Every entry in this file is a machine-learned estimate of what the listed functional would return, not a calculated or measured result. Some random noise has been added.

In this work, the interface segregation energy for IrSi (MnP type) on SiGe(001) with a single Mg atom replacing Si at the interface (remark: an idealized interface) at the estimated DFT-r2SCAN level is -1.65 eV.
Density functional theory with estimated DFT-r2SCAN puts the interfacial segregation energy (energy at the preferred interface site, taking the semiconductor interior as zero) for the Ti_i defect in the interfacial region of ScP/Si(001) (remark: an idealized interface) at -0.5 eV.
Modelling the Se-on-Si substitution at the interface of Si(111) with an overlayer of Er5Si3 (Mn5Si3 type) (remark: an idealized interface) with estimated DFT-r2SCAN, one finds that the segregation energy per dopant atom is -4.3 eV.
We consider a single Zr interstitial at the interface of Ge(001) with an overlayer of Pt (fcc) (remark: an idealized interface), for which the estimated DFT-r2SCAN interfacial segregation energy (energy at the preferred interface site, taking the semiconductor interior as zero) is -3.0 eV.
The estimated DFT-r2SCAN segregation energy for substitutional Sb placed at the LaSn3-on-SiGe(110) interface (remark: an idealized interface) is about -1.5 eV.
Estimated segregation energy for Ga substituting for Si at the interface of Mo on Si(111) (remark: an idealized interface) (estimated DFT-r2SCAN): about -1.21 eV.
Using estimated DFT-r2SCAN, we find that the segregation energy (dopant energy at the best interface site minus that inside the semiconductor) for the Ni interstitial at the interface of Si(110) with an overlayer of Ir2Si (remark: an idealized interface) is about -2.02 eV.
The estimated DFT-r2SCAN functional places the segregation energy (best interface site versus semiconductor bulk, negative values favour pile-up) for In on a host lattice site at the interface that Si(110) forms with Ti3Pd5 (remark: an idealized interface) at -1.3 eV.
For one Ti atom in an interstitial position placed at the a-Ga0.7La0.3O1.5-on-Si(001) interface (remark: an idealized interface; a learned potential made the glass), the estimated DFT-r2SCAN best-site segregation energy (interface minus semiconductor interior) is -2.4 eV.
Q: What is the estimated DFT-r2SCAN energy of segregation (dopant at the optimal interface site minus dopant in the semiconductor) for the Zr interstitial at the HfGe/Ge(110) interface (remark: an idealized interface)? A: -2.60 eV.
For the dopant segregation energy of interstitial Cr at the interface between V (bcc) and SiGe(110) (remark: an idealized interface), estimated DFT-r2SCAN yields about -2.93 eV.
At the estimated DFT-r2SCAN level, the dopant segregation energy for an extra Zn atom between lattice sites at the interface that Si(111) forms with Ni3Ge (remark: an idealized interface) is about -2.1 eV.
As for an interface between La5Si3 and Si(001) containing a substitutional Sn atom (remark: an idealized interface), the segregation energy (final minus initial energy as the dopant leaves the semiconductor interior for the best interface site) with estimated DFT-r2SCAN comes out at about -0.59 eV.
Applied to interstitial Co at the plane of contact between Pd3Pb and SiGe(001) (remark: an idealized interface), estimated DFT-r2SCAN gives the interface segregation energy as -2.2 eV.
Note that the estimated DFT-r2SCAN interfacial segregation energy for a single W interstitial located at the SiGe(001)/Re boundary (remark: an idealized interface) is about -2.29 eV.
Estimated energy of segregation (dopant at the optimal interface site minus dopant in the semiconductor) for the Er/SiGe(001) interface with one Au atom in an interstitial position (remark: an idealized interface) (estimated DFT-r2SCAN): -3.5 eV.
Going by estimated DFT-r2SCAN, the dopant segregation energy (best interface site relative to the semiconductor interior, negative if the interface is preferred) for B at an interstitial site in the interfacial region of ZrGe2/SiGe(110) (remark: an idealized interface) should be about -3.7 eV.
